These calculated values have been blurred a little, so none is exact

At the approximate HSE06 level, the La$_\text{Zr}$-N$_\text{O}$ associate in m-ZrO$_2$ shows a trap level E$_t$ − E$_v$ (0/-2) of 2.1 eV.
At the approximate HSE06 level, the Sr$_\text{Hf}$-Ta$_\text{Hf}$ associate in Hf1 O2 in Pca2$_1$, #29 shows a pairing energy (Sr$_\text{Hf}$′′ + Ta$_\text{Hf}^{•}$ -> (Sr$_\text{Hf}$-Ta$_\text{Hf}$)′, positive if bound) of 0.8 eV.
At the approximate HSE06 level, the Sc$_\text{Hf}$-W$_\text{Hf}$ associate in ordered Hf$_{0.5}$Zr$_{0.5}$O$_2$ in Pc, #7 (ordered mixed crystal) shows a pairing energy (Fermi energy at mid-gap, positive if bound) of 0.43 eV.
At the approximate HSE06 level, F on O's site next to a vacancy of O in rhombohedral LaAlO3 in R-3c shows a trap level E$_t$ − E$_v$ (+2/+1) of 3.79 eV.